Neural-network predictions for known or invented materials

Mg2SnSiP4 (I-4) by ML-r²SCAN -> θD (from mean phonon frequency) 506 K
Cd2Ga5Sb3O15 (#160) by ML-r²SCAN -> θD (from mean phonon frequency) 670 K